Estimates for ideal, clean interfaces

| crystal | functional | remark | result |
|---|---|---|---|
| tetragonal MgSiAs2(001) covered by hexagonal MoN(10-10) | ML-estimated r2SCAN+rVV10 | this method failed a lab check: work of separation | separation work 2.2 J m-2 |
| Pm-3m PrCd(110) on Fd-3m LaRu2(110) | ML-estimated r2SCAN+rVV10 | - | separation work 3.2 J m-2 |
| rhombohedral SrCN2(01-12) covered by hexagonal YSi2(11-20) | ML-estimated r2SCAN+rVV10 | this method failed a lab check: work of separation | separation work 0.9 J m-2 |
| I4/m Nb5Se4(110) on P-3m1 SnSe2(0001) | ML-estimated r2SCAN+rVV10 | this method failed a lab check: work of separation | separation work 0.6 J m-2 |
| W(100) [Im-3m] covered by cubic NbIr3(100) | ML-estimated r2SCAN+rVV10 | - | separation work 6 J m-2 |
| F-43m BeTe(110) on P41212 SiO2(100) | ML-estimated r2SCAN+rVV10 | - | separation work 1.2 J m-2 |
| MnP-structured NiGe(011)–Nb(110) interface | ML-estimated r2SCAN+rVV10 | this method has passed no lab check, and failed one on pairs that react | ideal work of separation (W_sep) 3.4 J m-2 |
| cubic NdPt2(100) covered by cubic LiZn(100) | ML-estimated r2SCAN+rVV10 | - | separation work 2.5 J m-2 |
| tetragonal ZnGeP2(100) covered by cubic Au(100) | ML-estimated r2SCAN+rVV10 | this method failed a lab check: work of separation | separation work 1.7 J m-2 |
| I4/mmm WSi2(110) on Fm-3m Ca(111) | ML-estimated r2SCAN+rVV10 | - | separation work 2.3 J m-2 |
| monoclinic MoTe2(001) covered by tetragonal PdHg(111) | ML-estimated r2SCAN+rVV10 | - | separation work 1 J m-2 |
| orthorhombic RbO(011) covered by HfO2(011) [Pbca] | ML-estimated r2SCAN+rVV10 | - | separation work 1.3 J m-2 |